Estimates for ideal, clean interfaces

[ML-estimated r2SCAN+rVV10] I4/mmm VNi3(112) on Pm-3m VTc(111): interfacial work of separation = 4.45 J/m²
[ML-estimated r2SCAN+rVV10] Pm-3m AuZn(111) on Fm-3m KF(100) (remark: this method failed a lab check: work of separation): interfacial work of separation = 0.52 J/m²
[ML-estimated r2SCAN+rVV10] orthorhombic SrCaSn(001) covered by hexagonal BeO(10-10): interfacial work of separation = 1.03 J/m²
[ML-estimated r2SCAN+rVV10] perovskite CaSnO₃(100) covered by cubic CaS(100): interfacial work of separation = 0.95 J/m²